Surrogate-model predictions for materials that may not exist (not calculations).

When tetragonal BaSr6Pb3O10 in No. 84 is calculated with ML-r2SCAN meta-GGA, the formation energy is -2.43 eV per atom. We ran ML-r2SCAN+rVV10 with HSE06 band edges on monolayer ZrS3 on Ni(100) (remark: this method failed a lab check) and found that its n-SBH is 0.21 eV. We ran ML-HSE06 with spin-orbit coupling on monoclinic Ba2HfTe3S6 in No. 5 and found that its estimated band-gap energy is 1.27 eV. We ran ML-r2SCAN meta-GGA on a-Al22.4Ta12.6O65 (remark: a learned potential made the glass) and found that its εs is 11.6. We ran ML-r2SCAN meta-GGA on rhombohedral Pb3Sc4O12 in No. 146 (at 300 K) and found that its kL (no isotope scattering) is 3.9 W/m·K. We ran ML-HSE06 hybrid DFT on CdH14PtC11O5 in P-1 and found that its high-frequency relative permittivity is 2.92. We ran ML-r2SCAN meta-GGA on the (113) surface of orthorhombic LaBi3O4Cl4 in No. 38 (from the bulk band edges) and found that its E_vac − E_VBM is 6.79 eV. We ran ML-r2SCAN meta-GGA on orthorhombic WPaPt2B8 in No. 26 and found that its formation energy is -0.40 eV per atom. We ran ML-r2SCAN with HSE06 band edges on platinum monogermanide on Ga2AsSb(110) (remark: this method failed a lab check) and found that its n-SBH is 0.21 eV. We ran ML-r2SCAN meta-GGA on cubic SmTl3 in No. 221 and found that its bulk modulus B0 is 54 GPa. We ran ML-HSE06 hybrid DFT on a S-site vacancy in monoclinic SnS2 in No. 14 (remark: further charges may be stable) and found that its (-/0) thermodynamic transition level above the valence band edge is 2.63 eV. When tetragonal Cr6Co9Cu5Au20 in No. 139 is calculated with ML-r2SCAN meta-GGA, the ħω_p is 3.83 eV. We ran ML-r2SCAN meta-GGA on orthorhombic Lu2Hf3 in No. 63 and found that its unscreened plasma frequency ωp from the r²SCAN functional is 2.60 eV. We ran ML-r2SCAN meta-GGA on orthorhombic CaIn4Ag in No. 65 and found that its bulk modulus B0 is 48.4 GPa. We ran ML-RPBE on the (20-1) surface of Y2Sc2GeSiO in C2/m and found that its *NH2 adsorption energy ΔE from RPBE is -1.20 eV. We ran ML-r2SCAN+rVV10 on the (01-11) surface of trigonal Mg2In2Se5 in No. 156 and found that its surface energy per unit area is 0.49 J m-2. When orthorhombic Ta8Ti7NbBi16 in No. 31 is calculated with ML-r2SCAN+D4, the rigidity modulus is 39.4 GPa. When the In0.25Ga0.75As0.75Sb0.25–Al0.125In0.875As heterointerface, pseudomorphic on InAs(110) is calculated with ML-HSE06+SOC (remark: this method failed a lab check), the VBO (In0.25Ga0.75As0.75Sb0.25 relative to In0.875Al0.125As) is 0.40 eV. When orthorhombic Hf2Zr2NiAgSe2 in No. 47 is calculated with ML-r2SCAN meta-GGA, the ρ(300 K) is 62 μΩ·cm. When orthorhombic magnesium heptaboride (011) covered by rutile cobalt(II) fluoride (110) is calculated with ML-r2SCAN+rVV10 (remark: this method failed a lab check), the W_sep is 1.61 J m-2. We ran ML-r2SCAN meta-GGA on the (01-11) surface of trigonal BaSrAu2Bi2 in No. 164 and found that its work function φ is 3.21 eV. We ran ML-r2SCAN+rVV10 on a-Hf20.1Si11.7Zr8.4O18.5N41.3 (remark: a learned potential made the glass) and found that its energy of formation is -2.11 eV per atom. We ran ML-r2SCAN meta-GGA on rhombohedral Rb2ZrTe3O12 in No. 166 and found that its average electron effective mass is 0.49 m_e. We ran ML-r2SCAN meta-GGA on the (100) surface of WMo2N3 in I4mm and found that its surface energy per unit area is 2.34 J m-2.